Within ML-r2SCAN+rVV10, Im-3m Na(111) on Pm-3m SrZrO3(100) (remark: this method failed a lab check) is found to have a work of separation of 0.77 J/m².
Within ML-r2SCAN+D3, amorphous Sb7Si6Te80S7 (remark: a learned potential made the glass) is found to have a predicted gap without tail states of 0.94 eV.
Within ML-hybrid DFT (HSE06), Mg20.2Al11.8Si10.1O58 glass (remark: a learned potential made the glass) is found to have a predicted gap with tail states of 5.08 eV.
Within ML-DFT (r2SCAN), CsLaV4O12 (space group P2_1) is found to have a static dielectric constant of 10.2.
Within ML-r2SCAN+rVV10, amorphous Ge46Ta30Ni24 oxide (remark: a learned potential made the glass) is found to have a Young's modulus of 73 GPa.
Within ML-r2SCAN+rVV10 with HSE06 band edges, a WN (0001) (P-6m2)/Mg4Ta2O9 (0001) (P-3c1) stack (remark: this method failed a lab check) is found to have an electron barrier of 1.70 eV.
Within ML-r2SCAN+rVV10, Pm-3m ScF3(110) on P4/nmm SrHBr(001) (remark: this method failed a lab check) is found to have a work of separation of 0.35 J/m².
Within an ML model of a dielectric-dependent hybrid + spin-orbit coupling, the NaSbO3/BiLuO3 interface (substrate: Ba0.5Sr0.5TiO3(001)) (remark: this method failed a lab check) is found to have a hole barrier from the first layer into the second of -1.75 eV.
Within ML-hybrid DFT (HSE06), Nd on Cd's site in Mg3Cd2Te2Se3 (space group R32) (remark: further charges may be stable; 4f levels left out) is found to have a transition level above valence band (+1/0) of 2.05 eV.
A substitutional Nb impurity at the Si site in MgSiAsP (space group Cc) was studied in ML-r2SCAN with HSE06 band edges (remark: further charges may be stable), where its transition level above valence band (0/-1) equals 1.73 eV.
Within ML-hybrid DFT (HSE06), a substitutional Se impurity at the As site in Ba3Si2As4 (space group C2/c) (remark: further charges may be stable) is found to have a transition level above valence band (+1/0) of 1.33 eV.
Within ML-r2SCAN, quasi-harmonic to first order, BiNbN2 (space group P63/mmc) is found to have a mean linear thermal expansion at 300 K by r2SCAN of 7.4 10⁻⁶/K.
amorphous Ta67Al22Hf11 oxide was studied in ML-DFT (r2SCAN) (remark: a learned potential made the glass), where its static dielectric constant equals 15.3.
In2SiTe (space group Pna2_1) was studied in ML-r2SCAN+rVV10, where its predicted band gap equals 0.79 eV.
monolayer GeSe on Rh(111) was studied in ML-r2SCAN+rVV10 with HSE06 band edges (remark: this method failed a lab check), where its electron barrier equals 0.79 eV.
A neutral O vacancy in Hg2Ir2O7 (space group Fd-3m) (O-rich) was studied in ML-DFT (r2SCAN), where its formation energy equals 0.80 eV.
non-crystalline zirconium-antimony-phosphorus (82 at.% Zr, 10 at.% Sb and 8 at.% P) was studied in ML-DFT (r2SCAN) (remark: a learned potential made the glass), where its formation energy equals -0.38 eV/atom.
C on Sb's site in Ga4Sb3P (space group I-42m) was studied in ML-hybrid DFT (HSE06) (remark: further charges may be stable), where its transition level above valence band (0/-1) equals 0.02 eV.
Within ML-DFT (r2SCAN), MgSeO3·3H2O (space group P2_13) (T = 300 K) is found to have an isotopically pure lattice thermal conductivity of 1.81 W/(m K).
a GaIn gate on amorphous Al2O3 was studied in ML-DFT (r2SCAN) (remark: a learned potential made the glass), where its unrelaxed work of separation equals 0.51 J/m².
Sr2Ti11O24 (space group P1) was studied in ML-DFT (r2SCAN), where its hole mass equals 10.3 m_e.
Ta (110) (Im-3m)/B (11-20) (R-3m) was studied in ML-r2SCAN+rVV10 (remark: this method failed a lab check), where its work of separation equals 4.21 J/m².
Ba3CaZrO6 (space group R-3c) was studied in ML-hybrid DFT (HSE06), where its predicted band gap equals 5.00 eV.
the NiCr2S4(20-1) surface (space group C2/m) (from the bulk band edges) was studied in ML-hybrid DFT (HSE06), where its ionization energy equals 6.24 eV.
Within ML-hybrid DFT (HSE06), YbLu3Te6 (space group C2/m) is found to have a formation energy of -1.52 eV/atom.
Within ML-r2SCAN with HSE06 band edges, a NbIr/AlSb (001) Schottky contact (remark: this method failed a lab check) is found to have an electron barrier of 0.98 eV.
the LuTi5Tl(121) surface (space group P4/m) was studied in ML-DFT (r2SCAN), where its adsorption energy of NH3 by r2SCAN equals -1.36 eV.
Within ML-DFT-PBEsol, Hf2SbO2 (space group P6/mmm) is found to have a bulk modulus of 168 GPa.
Mo3Ge2Ga2 (space group P-6m2) was studied in ML-DFT (r2SCAN), where its shear modulus equals 90 GPa.
Within ML-DFT (r2SCAN), the Gd3Pd2(101) surface (space group P4_2/mnm) is found to have a surface energy of 1.05 J/m2.
Within ML-DFT (r2SCAN), Ag2W2O7 (silver ditungstate) (space group P-1) (remark: without LO-TO splitting) is found to have a highest zone-center phonon frequency of 945 cm-1.
Within ML-r2SCAN+rVV10, a film of La (111) on W2C (101) (remark: this method failed a lab check) is found to have a work of separation of 3.43 J/m².